Properties predicted by machine learning for possibly hypothetical materials:

Ca3MgTi8O18F4 [#12], oxygen on the fluorine site; ML-HSE (remark: further charges may be stable); acceptor level (0/1-) above Ev: 1.38 eV